According to ML-HSE06+SOC, the junction between GaSb0.75As0.25 and In0.1875Al0.5Ga0.3125P0.1875Sb0.8125, pseudomorphic on GaSb(001) (remark: this method failed a lab check) has a conduction band discontinuity ΔEc (positive if higher in In0.1875Al0.5Ga0.3125P0.1875Sb0.8125) of 0.59 eV.
According to ML-HSE06+SOC, the junction between gallium arsenide and Al0.375Ga0.625As0.3125Sb0.6875, pseudomorphic on GaAs(110) (remark: this method failed a lab check) has a conduction band discontinuity ΔEc (positive if higher in Al0.375Ga0.625As0.3125Sb0.6875) of 0.09 eV.
At the ML-HSE06+SOC level, the junction between Ga0.5625Al0.4375N and Ga0.625In0.375N, pseudomorphic on Al0.5625Ga0.4375N(0001) (remark: this method failed a lab check) shows a conduction band discontinuity ΔEc (positive if higher in In0.375Ga0.625N) of -1.48 eV.
At the ML-HSE06+SOC level, the junction between Al0.75Ga0.25As0.25Sb0.75 and Ga0.9375Al0.0625Sb, pseudomorphic on GaSb(001) (remark: this method failed a lab check) shows a conduction band discontinuity ΔEc (positive if higher in Al0.0625Ga0.9375Sb) of -0.30 eV.
At the ML-HSE06+SOC level, the junction between InP0.625As0.375 and InP0.6875As0.3125, pseudomorphic on InP(001) (remark: this method failed a lab check) shows a conduction band discontinuity ΔEc (positive if higher in InAs0.3125P0.6875) of 0.03 eV.
At the ML-HSE06+SOC level, In0.1875Al0.1875Ga0.625P/In0.4375Al0.375Ga0.1875P on GaAs(001) (remark: this method failed a lab check) shows a conduction band discontinuity ΔEc (positive if higher in In0.4375Al0.375Ga0.1875P) of 0.03 eV.
At the ML-HSE06+SOC level, the junction between Al0.875In0.125N and Ga0.875Al0.125N, pseudomorphic on AlN(0001) (remark: this method failed a lab check) shows a conduction band discontinuity ΔEc (positive if higher in Al0.125Ga0.875N) of -0.42 eV.
At the ML-HSE06+SOC level, the junction between In0.875Al0.125As0.1875P0.8125 and Cd0.375Mg0.625S0.25Se0.375Te0.375, pseudomorphic on GaAs(001) (remark: this method failed a lab check) shows a conduction band discontinuity ΔEc (positive if higher in Cd0.375Mg0.625S0.25Se0.375Te0.375) of 0.17 eV.
According to ML-HSE06+SOC, the junction between Ga0.25In0.75As and germanium, pseudomorphic on InP(110) (remark: this method failed a lab check) has a conduction band discontinuity ΔEc (positive if higher in Ge) of 0.01 eV.
At the ML-HSE06+SOC level, the junction between In0.1875Al0.6875Ga0.125As0.3125P0.6875 and GaSb0.5P0.5, pseudomorphic on GaP(001) (remark: this method failed a lab check) shows a conduction band discontinuity ΔEc (positive if higher in GaP0.5Sb0.5) of 0.14 eV.
At the ML-HSE06+SOC level, the junction between GaSb0.0625P0.9375 and Al0.1875Ga0.8125As0.625P0.375, pseudomorphic on GaP(110) (remark: this method failed a lab check) shows a conduction band discontinuity ΔEc (positive if higher in Al0.1875Ga0.8125As0.625P0.375) of -0.14 eV.
At the ML-HSE06+SOC level, the junction between Ga0.625In0.375As and In0.5Al0.5As0.625Sb0.375, pseudomorphic on InAs(110) (remark: this method failed a lab check) shows a conduction band discontinuity ΔEc (positive if higher in In0.5Al0.5As0.625Sb0.375) of 0.86 eV.
At the ML-HSE06+SOC level, Zn0.1875Cd0.8125Te/Cd0.0625Mg0.9375Te on CdTe(001) (remark: this method failed a lab check) shows a conduction band discontinuity ΔEc (positive if higher in Cd0.0625Mg0.9375Te) of 0.86 eV.
At the ML-HSE06+SOC level, the junction between Mg0.875Hg0.125Te and zinc selenide, pseudomorphic on CdTe(001) (remark: this method failed a lab check) shows a conduction band discontinuity ΔEc (positive if higher in ZnSe) of -1.07 eV.
At the ML-HSE06+SOC level, the junction between In0.625Ga0.375As0.6875P0.3125 and Hg0.375Zn0.3125Mg0.3125S0.875Te0.125, pseudomorphic on InP(001) (remark: this method failed a lab check) shows a conduction band discontinuity ΔEc (positive if higher in Hg0.375Zn0.3125Mg0.3125S0.875Te0.125) of 0.06 eV.
According to ML-HSE06+SOC, the junction between In0.75Al0.25As0.875Sb0.125 and In0.375Al0.625As0.375Sb0.625, pseudomorphic on GaSb(001) (remark: this method failed a lab check) has a conduction band discontinuity ΔEc (positive if higher in In0.375Al0.625As0.375Sb0.625) of 0.81 eV.